| Compound | Symmetry | System | Theory | Remark | Result |
|---|---|---|---|---|---|
| GaN (000-1) with a GdB2 overlayer | - | - | ML-r2SCAN with HSE06 band edges | this method failed a lab check; 4f levels left out | Schottky barrier height for electrons -0.10 eV |
| MgZrO3 | Pna21 | - | ML-HSE06 | - | estimated bandgap energy 6.19 eV |
| triclinic At2 Cu1 Mg2 O10 V2 | P-1 | - | ML-r2SCAN | - | optical dielectric constant calculated with r2SCAN 5.51 |
| BiY2O3F3 | P2/c | (010) surface | ML-r2SCAN+rVV10 | - | ionization energy 6.37 eV |